Surrogate-model predictions

Be2C(111) [Fm-3m]/GaN(0001)B [P63mc] junction / ML-r²SCAN+rVV10 / work of separation (WoS) 2.7 J/m2
PdGa(110) [P213]/AlF3(10-14) [R-3c] junction / ML-r²SCAN+rVV10 (remark: this method failed a lab check: work of separation) / work of separation (WoS) 0.4 J/m2